Surrogate-model predictions

Within estimated r2SCAN+rVV10, a tetragonal TaAs(001)/cubic BaSe(100) junction (remark: this method failed a lab check: work of separation) is found to have a work of separation of 1.4 J/m². Within estimated r2SCAN+rVV10, the Na₂O(110) (antifluorite structure)–Mo(110) interface (remark: this method failed a lab check: a work of adhesion's change between two substrates) is found to have a work of separation of 1.5 J/m². an orthorhombic Zr₃AlN(001)/hexagonal WSe₂(0001) junction was studied in estimated r2SCAN+rVV10 (remark: this method failed a lab check: work of separation), where its work of separation equals 1.1 J/m². Pm-3m LuPd(100) on Pcca BiGaO3(100) was studied in estimated r2SCAN+rVV10 (remark: this method failed a lab check: work of separation), where its work of separation equals 3.6 J/m². Within estimated r2SCAN+rVV10, a β′-TaRu(101)/B₂₇-TiB(101) junction is found to have a work of separation of 4.8 J/m². Within estimated r2SCAN+rVV10, an orthorhombic TcP₃(100)/trigonal Tm₂O₂S(0001) junction is found to have a work of separation of 1.2 J/m². the NaCl(001) (rock salt structure)–Bi(0001) interface was studied in estimated r2SCAN+rVV10 (remark: this method failed a lab check: a work of adhesion's change between two substrates), where its work of separation equals 0.2 J/m². Within estimated r2SCAN+rVV10, a rhombohedral PdCoO₂(011̄2)/cubic CoAl(110) junction is found to have a work of separation of 2.9 J/m².